MgNi3Co2 [P6222]; ML-DFT-r2SCAN; elastic shear modulus 70 GPa
Ba3Hf4Ta4O21 [Cmcm]; ML-DFT-r2SCAN; elastic shear modulus 78 GPa
KMgIO6 [P312]; ML-DFT-r2SCAN; elastic shear modulus 28 GPa
C12H8CuN4S2 [C2/c]; ML-r2SCAN+rVV10; elastic shear modulus 6 GPa
Si2NiGe2As2P2 [P1]; ML-DFT-r2SCAN; elastic shear modulus 59 GPa
BaSr2Ag2 [P4/mbm]; ML-DFT-r2SCAN; elastic shear modulus 11 GPa
LiRaYO3 [Cmcm]; ML-DFT-r2SCAN; elastic shear modulus 47 GPa
Ga2Co5Ni3 [R-3m]; ML-DFT-r2SCAN; elastic shear modulus 84 GPa